Estimates for ideal, clean interfaces

At the ML-predicted r2SCAN+rVV10 level, I4_1md TaAs(001)/Pnma HfSi(210) shows a work of separation W_sep of 3.6 J m-2. At the ML-predicted r2SCAN+rVV10 level, Fm-3m Rh(111) on I4/mmm CaO2(001) (remark: this method failed a lab check: work of separation) shows a work of separation W_sep of 3.8 J m-2. At the ML-predicted r2SCAN+rVV10 level, Pm-3n Nb3Te(110)/Pm-3m TbZn(100) shows a work of separation W_sep of 3.5 J m-2. At the ML-predicted r2SCAN+rVV10 level, Fm-3m LaH2(110)/Pm-3n V3Sb(110) shows a work of separation W_sep of 2.5 J m-2.